Ga1 Hf5 Ni12 (Immm); ML-r2SCAN; estimated band gap E$_{g}$ 0.00 eV
crystalline IrC on amorphous HfO2; ML-r2SCAN (remark: a learned potential made the glass); unrelaxed W$_{sep}$ 1.90 J/m²
cubic AgBr (100)/hexagonal GaN (11$\bar{2}$0) junction; ML-r²SCAN+rVV10 with HSE06 band edges; VBM of AgBr relative to GaN 0.19 eV
Mg1 O4 Rh2 (Fd$\bar{3}$m), neutral v$_{O}$, O-rich chemical potentials; ML-r2SCAN; defect formation energy 3.55 eV